Estimated by a model fitted to DFT

- cubic ZnS, W on Zn's site next to interstitial H: surrogate HSE06 (remark: shallow levels aren't counted) ε(+1/0) − E_V 2.2 eV
- θ-Al2O3, N_i interstitial beside an extra, interstitial K atom: estimated HSE06 complex binding energy, K_i(+1) + N_i(-1) → K_i–N_i(0) 1.04 eV
- monoclinic ZrO2, nearest-neighbour configuration of a vacancy on the O sublattice and As on the O sublattice: estimated HSE06 complex binding energy with E_F at the conduction band's bottom 0.5 eV
- wurtzite GaN, vacancy of Ga next to interstitial Na: ML-predicted HSE06 binding energy when E_F lies at the conduction band's bottom 3.18 eV
- crystalline InGaZnO4, with Ga and Zn ordered in rows, Sr on Ga's site next to Zr on In's site: ML-predicted HSE06 (remark: shallow levels aren't counted) transition level above valence band (+1/0) 0.47 eV
- diamond (C), Sc_C-C_i pair: surrogate HSE06 (remark: shallow levels aren't counted) +1/0 level below the conduction band minimum 3.57 eV
- 4H-SiC, nearest-neighbour configuration of a vacant C site and the Ga-on-C substitution: ML-HSE06 (remark: shallow levels aren't counted) E(-1/-2) − E_VBM 3.09 eV
- silicon, extra Mn atom between lattice sites immediately neighbouring a single H interstitial: surrogate HSE06 binding energy of the complex formed via H_i(-1) + Mn_i(+1) → H_i–Mn_i(0) 1.9 eV
- wurtzite ZnO, one La atom in place of a host Zn atom and Ti on the Zn sublattice on neighbouring sites: estimated HSE06 neutral-state association energy -0.37 eV
- SnO2 [P42/mnm], vanadium migration by the interstitial mechanism, rutile, charge +5: estimated r²SCAN migration barrier 0.67 eV
- MgO [Fm-3m], Mg monovacancy paired with P substituting for O at nearest-neighbour distance: ML-predicted HSE06 binding energy (positive if they attract) (P_O(+1) + v_Mg(-2) → P_O–v_Mg(-1)) 2.35 eV
- zinc-blende InP [F-43m], F on P's site next to Fe on In's site: surrogate HSE06 binding energy in the neutral charge state 1.16 eV
- HfO2 [Pca21], As atom occupying a Hf site beside Al in place of one Hf atom: ML-HSE06 binding energy (positive if they attract) (Al_Hf(-1) + As_Hf(-1) → Al_Hf–As_Hf(-2)) 0.21 eV
- β-Si3N4, 1NN complex of C on the N sublattice with Na at a site normally held by Si: surrogate HSE06 (remark: shallow levels aren't counted) transition level above valence band (-2/-3) 3.92 eV
- wurtzite AlN [P63mc], Cl interstitial next to a H_i interstitial: surrogate HSE06 (remark: shallow levels aren't counted) transition level for 0/-2 relative to the VBM 4.13 eV
- zinc-blende AlAs, N_i defect with substitutional F on the As site as its nearest neighbour: estimated HSE06 binding energy evaluated at the valence band's top 1.09 eV
- ZnTe, As_i^+1, zinc-blende: ML-predicted r2SCAN diffusion barrier 0.49 eV
- hafnon (HfSiO4), Mn_i defect adjacent to As on the O sublattice: ML-HSE06 (remark: shallow levels aren't counted) ε(+4/+3) referenced to the valence band edge 1.04 eV
- beta-Ga2O3 [C2/m], nearest-neighbor pair of Na in place of one Ga atom and C on the O site: surrogate HSE06 (remark: shallow levels aren't counted) location of ε(0/-1) above the valence band edge 3.39 eV
- zinc-blende CdTe [F-43m], O substituting for Te immediately neighbouring Cu at a site normally held by Cd: ML-predicted HSE06 binding energy with the Fermi level at mid-gap 0.04 eV
- bulk hexagonal BN, one Y atom in place of a host B atom paired with the Be-on-B substitution at nearest-neighbour distance: ML-estimated HSE06 energy released by the reaction Be_B(0) + Y_B(+1) → Be_B–Y_B(+1) 1.46 eV
- anatase TiO2, nearest-neighbor pair of Re on the Ti site and Nb in place of one Ti atom: ML-HSE06 (remark: shallow levels aren't counted) transition level above valence band (+3/+2) 2.95 eV
- α-quartz SiO2, Br in interstitial configuration with charge +3: ML-estimated r2SCAN migration enthalpy 0.72 eV
- rutile GeO2 [P42/mnm], complex of Mg substituting for Ge and S in place of one O atom: surrogate HSE06 (remark: shallow levels aren't counted) transition level for -1/-2 relative to the VBM 2.05 eV
- zinc-blende SiGe, complex of the F interstitial and Sc on the Si sublattice at nearest-neighbour separation, an ordered alloy: surrogate HSE06 neutral binding energy 1.54 eV
- 2H-MoS2 [P63/mmc], Ge_Mo substitution next to Ta at a Mo site: ML-HSE06 binding energy (positive if they attract) (between neutral defects) -0.03 eV
- bixbyite In2O3, Li_In substitution paired with a F interstitial: ML-predicted HSE06 (remark: shallow levels aren't counted) -2/-3 thermodynamic level (from VBM) 2.2 eV
- HfZrO4 [Pc], Be on Hf's site next to Lu on Hf's site, an ordered alloy: ML-estimated HSE06 binding energy with the Fermi level at the host's own trapped hole's level 1.12 eV
- bixbyite Sc2O3, nearest-neighbor pair of N at an O site and Be in place of one Sc atom: ML-estimated HSE06 fixed-charge binding energy for Be_Sc(+1) + N_O(+4) → Be_Sc–N_O(+5) 2.39 eV
- rhombohedral LaAlO3, substitutional Mo on the La site paired with B at a site normally held by La at nearest-neighbour distance: surrogate HSE06 binding energy at E_F = mid-gap 0.75 eV